Crystal & Space group & Method & Result \\
\hline
CoTiAl₂ intermetallic & P4/mmm & ML-r2SCAN & interband ε2 (2 eV) 17.2 \\
RuCo₄Ni₃ intermetallic & R3̄m & ML-r2SCAN & largest atomic moment 2.10 μB \\